Estimates for ideal, clean interfaces

Crystal & Theory & Remark & Result \\
\hline
Fm$\bar{3}$m Au(111) grown on Pm$\bar{3}$m HoMg(100) & ML-r2SCAN+rVV10 & - & work per unit area to separate the interface into two free surfaces 3.28 J/m2 \\
K(110)/anatase-structured TiO$_2$(001) stack & ML-r2SCAN+rVV10 & this method failed a lab check: a work of adhesion's change between two substrates & reversible work per unit area to separate the interface into two free surfaces 1.23 J/m2 \\
Bi(0001) on BeO(11−20) (wurtzite structure) & ML-r2SCAN+rVV10 & this method failed a lab check: a work of adhesion's change between two substrates & reversible work per unit area to separate the interface into two free surfaces 0.29 J/m2 \\
R$\bar{3}$m B$_6$P(10$\bar{1}$1) grown on Pbcn Rh$_2$S$_3$(010) & ML-r2SCAN+rVV10 & - & work per unit area to separate the interface into two free surfaces 3.02 J/m2 \\
Im$\bar{3}$m Ta(110) grown on P6$_3$/mmc BaAgSb(10$\bar{1}$0) & ML-r2SCAN+rVV10 & this method failed a lab check: work of separation & work per unit area to separate the interface into two free surfaces 1.47 J/m2 \\
I4$_1$/amd Sn(101) grown on Pnma MoGe$_2$(001) & ML-r2SCAN+rVV10 & - & work per unit area to separate the interface into two free surfaces 2.34 J/m2 \\
Fm$\bar{3}$m Au(110) grown on Fm$\bar{3}$m ThSe(100) & ML-r2SCAN+rVV10 & - & work per unit area to separate the interface into two free surfaces 2.2 J/m2 \\
P6/mmm YSi$_2$(10$\bar{1}$0) grown on Pm$\bar{3}$m PaIr$_3$(110) & ML-r2SCAN+rVV10 & - & work per unit area to separate the interface into two free surfaces 4.58 J/m2 \\
Fm-3m Pb(111) on Fm-3m Cu(110) & ML-r2SCAN+rVV10 & - & work per unit area to separate the interface into two free surfaces 2.07 J/m2 \\
P$\bar{6}$m2 NbN(10$\bar{1}$1) grown on I$\bar{4}$ Zr$_3$Te(110) & ML-r2SCAN+rVV10 & - & work per unit area to separate the interface into two free surfaces 4.12 J/m2 \\
Ce(111) on Mo2N(001) (anti-anatase structure) & ML-r2SCAN+rVV10 & this method has passed no lab check, and failed one on pairs that react & reversible work per unit area to separate the interface into two free surfaces 3.22 J/m2 \\
R$\bar{3}$m PtCoO$_2$(0001) grown on P6$_3$/mmc MnTe(0001) & ML-r2SCAN+rVV10 & this method failed a lab check: work of separation & work per unit area to separate the interface into two free surfaces 2.98 J/m2 \\
Pm$\bar{3}$m NiAl(110) grown on P$\bar{3}$m1 Ce$_2$N$_2$Se(01$\bar{1}$1) & ML-r2SCAN+rVV10 & this method failed a lab check: work of separation & work per unit area to separate the interface into two free surfaces 1.58 J/m2 \\
Pmn2$_1$ TaIrTe$_4$(001) grown on Fm$\bar{3}$m ThN(100) & ML-r2SCAN+rVV10 & - & work per unit area to separate the interface into two free surfaces 1.2 J/m2 \\
C2/m Pt$_3$Si(11$\bar{1}$) grown on Pm$\bar{3}$n Mo$_3$Si(110) & ML-r2SCAN+rVV10 & - & work per unit area to separate the interface into two free surfaces 4.83 J/m2 \\
Pm$\bar{3}$m RuAl(110) grown on I4/mmm MoSi$_2$(001) & ML-r2SCAN+rVV10 & - & work per unit area to separate the interface into two free surfaces 4.12 J/m2 \\